Neural-network predictions (not first-principles results)

orthorhombic GaLaSr2Te5 [Fdd2]
functional: ML-hybrid DFT (HSE06)
predicted smallest same-k valence-to-conduction gap with SOC: 1.36 eV

triclinic O4PbSr2 [P-1]
functional: ML-hybrid DFT (HSE06)
predicted smallest same-k valence-to-conduction gap with SOC: 2.80 eV

C13H15BrINO2 [P-1]
functional: ML-r²SCAN+rVV10
predicted smallest same-k valence-to-conduction gap with SOC: 3.14 eV

triclinic BaFr4P2Sb2Sr3 [P1]
functional: ML-r²SCAN+rVV10
predicted smallest same-k valence-to-conduction gap with SOC: 1.08 eV

orthorhombic AgBr4Cu2Fr [I222]
functional: ML-hybrid DFT (HSE06)
predicted smallest same-k valence-to-conduction gap with SOC: 3.67 eV

orthorhombic CaO6SrZr2 [Cmmm]
functional: ML-hybrid DFT (HSE06)
predicted smallest same-k valence-to-conduction gap with SOC: 5.03 eV

monoclinic AtBr2Tb [P21/m]
functional: ML-r²SCAN+rVV10
remark: 4f levels left out
predicted smallest same-k valence-to-conduction gap with SOC: 2.26 eV

K12Hf3MgHgS14 [P-3m1]
functional: ML-hybrid DFT (HSE06)
predicted smallest same-k valence-to-conduction gap with SOC: 2.84 eV

triclinic In3N15Ta4ThZn6 [P1]
functional: ML-hybrid DFT (HSE06)
predicted smallest same-k valence-to-conduction gap with SOC: 2.92 eV

FrHPO3F [P-1]
functional: ML-hybrid DFT (HSE06)
predicted smallest same-k valence-to-conduction gap with SOC: 6.77 eV

tetragonal In4O12Sb2Sr [I4/m]
functional: ML-hybrid DFT (HSE06)
predicted smallest same-k valence-to-conduction gap with SOC: 3.36 eV

tetragonal Cl5HfIRb2 [I4mm]
functional: ML-hybrid DFT (HSE06)
predicted smallest same-k valence-to-conduction gap with SOC: 3.86 eV

orthorhombic Br6KRb2Tl3 [Pbam]
functional: ML-hybrid DFT (HSE06)
predicted smallest same-k valence-to-conduction gap with SOC: 3.49 eV

trigonal Br6CeNaRb [P-31c]
functional: ML-hybrid DFT (HSE06)
predicted smallest same-k valence-to-conduction gap with SOC: 2.49 eV

triclinic As5Bi3O12 [P1]
functional: ML-hybrid DFT (HSE06)
predicted smallest same-k valence-to-conduction gap with SOC: 3.68 eV

trigonal CsF6ScSn [P312]
functional: ML-r²SCAN+rVV10
predicted smallest same-k valence-to-conduction gap with SOC: 4.66 eV

monoclinic BrO3RbU [P21/m]
functional: ML-hybrid DFT (HSE06)
predicted smallest same-k valence-to-conduction gap with SOC: 3.07 eV

triclinic CdGa2OSe3 [P1]
functional: ML-r²SCAN+rVV10
predicted smallest same-k valence-to-conduction gap with SOC: 1.60 eV

tetragonal Au2CaO4 [I41/amd]
functional: ML-hybrid DFT (HSE06)
predicted smallest same-k valence-to-conduction gap with SOC: 3.17 eV

trigonal BaO6TeTh [P312]
functional: ML-hybrid DFT (HSE06)
predicted smallest same-k valence-to-conduction gap with SOC: 4.89 eV

cubic Nd2S7Sn2 [Fd-3m]
functional: ML-hybrid DFT (HSE06)
remark: 4f levels left out
predicted smallest same-k valence-to-conduction gap with SOC: 1.12 eV

orthorhombic SSc2Te2 [Cmc21]
functional: ML-r²SCAN+rVV10
predicted smallest same-k valence-to-conduction gap with SOC: 0.88 eV

monoclinic Be2HgSe3 [Cc]
functional: ML-GW (G₀W₀@r²SCAN)
predicted smallest same-k valence-to-conduction gap with SOC: 2.67 eV

rhombohedral As2Fr4Zn [R-3m]
functional: ML-r²SCAN+rVV10
predicted smallest same-k valence-to-conduction gap with SOC: 0.78 eV

triclinic Ca2CuF8Sr [P-1]
functional: ML-DFT (r2SCAN)
predicted smallest same-k valence-to-conduction gap with SOC: 2.46 eV

cubic BeTe4Zn3 [P-43m]
functional: ML-hybrid DFT (HSE06)
predicted smallest same-k valence-to-conduction gap with SOC: 2.46 eV

RbAcSnS3 [P21/m]
functional: ML-r²SCAN+rVV10
predicted smallest same-k valence-to-conduction gap with SOC: 1.64 eV

orthorhombic BiCu2K4Sb [Amm2]
functional: ML-hybrid DFT (HSE06)
predicted smallest same-k valence-to-conduction gap with SOC: 1.68 eV

LiAuBr6 [C2/m]
functional: ML-r²SCAN+rVV10
predicted smallest same-k valence-to-conduction gap with SOC: 1.33 eV

CaYAsH2 [Cmcm]
functional: ML-DFT (r2SCAN)
predicted smallest same-k valence-to-conduction gap with SOC: 0.61 eV

monoclinic LiPS3 [C2/m]
functional: ML-DFT (r2SCAN)
predicted smallest same-k valence-to-conduction gap with SOC: 2.36 eV

rhombohedral GeS3Se6Si4 [R3m]
functional: ML-GW (G₀W₀@r²SCAN)
predicted smallest same-k valence-to-conduction gap with SOC: 2.43 eV